Compound; Symmetry; Theory; Plasma frequency [eV]
tetragonal GaIn4CoAl; P4/mmm, tetragonal; ML-r2SCAN meta-GGA; 5.50